Values estimated by a neural network for real and hypothetical materials.

monoclinic Cs2PrLaS4 (P2/m)
functional: ML-r2SCAN shifted to the HSE06 gap + spin-orbit coupling
remark: 4f levels left out
estimated excess of the optical onset over the energy gap: 0.254 eV

monoclinic Ga2RuO3(O2)2 (C2/m)
functional: ML-r2SCAN+rVV10 shifted to the HSE06 gap
estimated excess of the optical onset over the energy gap: 0.162 eV

SrCd3Pb2O8 (Pm)
functional: ML-r2SCAN shifted to the HSE06 gap
estimated excess of the optical onset over the energy gap: 0.678 eV

orthorhombic PtP2O6 (Pmna)
functional: ML-r2SCAN shifted to the HSE06 gap
estimated excess of the optical onset over the energy gap: 0.478 eV

orthorhombic Sr18La2Cr4Ru3O36 (P2_12_12_1)
functional: ML-r2SCAN+U shifted to the HSE06 gap
estimated excess of the optical onset over the energy gap: 0.072 eV

triclinic TaNbAsPCl20 (P-1)
functional: ML-r2SCAN shifted to the HSE06 gap + spin-orbit coupling
estimated excess of the optical onset over the energy gap: 0.070 eV

monoclinic C11Li9N3O4 (P2_1/m)
functional: ML-r2SCAN+rVV10 shifted to the HSE06 gap
estimated excess of the optical onset over the energy gap: 0.210 eV

tetragonal Na7O2Cl3 (I4/mmm)
functional: ML-r2SCAN shifted to the HSE06 gap
estimated excess of the optical onset over the energy gap: 0.105 eV